Surrogate-model predictions

formula; space group; case; method; result
β-Ga2O3; -; interstitial Co atoms in the 0 charge state; estimated HSE06; migration barrier 0.05 eV
SiC; F-43m; interstitial nickel diffusion, 3C, charge +1; ML-r2SCAN; activation energy for migration 1.91 eV
Sc2O3; Ia-3; migration of interstitial Fe, bixbyite, charge +1; estimated r2SCAN; kinetic barrier to long-range diffusion 1.22 eV
CaF2; Fm-3m; As(i), q = +5, fluorite-type; surrogate r2SCAN; migration barrier 2.72 eV
ZrO2; -; interstitial Ni atoms in charge state 0, tetragonal; ML-r2SCAN; migration barrier 1.33 eV
ZnSe; -; +2 state of Mo(i), zinc-blende; ML-HSE06; kinetic barrier to long-range diffusion 1.02 eV
Y3Al5O12; -; Sb_i with charge +3, garnet; ML-HSE06; hopping barrier for long-range diffusion 1.48 eV
BAs; F-43m; Ca substituting B and migrating via a B vacancy carrying total charge +2, zinc-blende; ML-estimated r2SCAN; energy barrier for diffusion (excluding formation) 3.6 eV
C; -; interstitial As in the 0 charge state, diamond-cubic; ML-r2SCAN; rate-limiting migration barrier 4.44 eV
rhombohedral YOF; -; +2 state of interstitial Ru; surrogate HSE06; rate-limiting migration barrier 2.47 eV
SnO; P4/nmm; Bi migration by the interstitial mechanism, tetragonal, charge +1; ML-r2SCAN; long-range migration barrier 0.79 eV
TiO2; -; Cr on interstitial sites in charge state +2, anatase; surrogate r2SCAN; migration barrier 1.02 eV